Estimated by a model fitted to DFT

surrogate HSE06 hybrid DFT gives the Lu–As complex (Lu(Hf)–As(Hf)) in monoclinic HfO₂ (remark: shallow levels aren't counted) an ε(4-/2-) − E_v of 5.08 eV.

ML-estimated HSE06 hybrid DFT predicts that the N–Si complex (Nᵢ–Si(O)) in α-Al₂O₃ (R-3c, no. 167) (remark: shallow levels aren't counted) has an ε(-/0) − E_v of 4.54 eV.